formula  space group  case  method  result
Ba2MgO6S (110)  Fm-3m  from the bulk band edges  ML-r2SCAN  E_vac − E_CBM 2.3 eV
CoRuSc2  P4/mmm  -  ML-r2SCAN  plasma frequency along the direction where it is lowest 3.6 eV